PtSbSe (P2_13) / ML-r2SCAN meta-GGA / orientation-averaged linear expansion coefficient α(300 K): 9.8 ppm/°C
GdLi7Cs2Te3Cl24 (P-1) / ML-r2SCAN+rVV10 / hole effective mass mp*: 4.9 m_e
Y7H2O7F5 (R3) / ML-r2SCAN meta-GGA / electron effective mass: 2.75 m_e
Ga (010)/Li2O (110) interface / ML-r2SCAN+rVV10 with HSE06 band edges / φBn: 3.26 eV